Estimates, from a fitted model

Each compound, then its ML-estimated θ_D [K]
Lu0.97O0.03Co1.78As2 | 290
AgS2 (space group Pa-3) | 240
Gd0.3Y0.7Ni3 | 340
CeW2P2N | 360
SeBe13 | 970
Nb0.11Mo0.89Si2 | 730
W0.96Mo0.04B4.2 | 790
NiSb3 | 240
CuSnRu | 310
Hf3Ru2Si3 (space group Cmcm) | 370
Ir0.58Rh0.324Ni0.036Se2 | 230
LaGe3Ni | 300
VBa2 | 110
Ni4Pd2O | 330
Ba2C12Si2Ta | 400
AgTe2 | 170
Gd1.9Nd0.1O3 | 370
ZrP0.71S1.29 | 370
HoAgAs2 | 250
ZnGeSb2 (space group I-42d) | 260
EuNd2Si2 | 240
CaGa2Pd2 | 230
Nb0.95Hf0.05 | 260
ZrTeSe | 200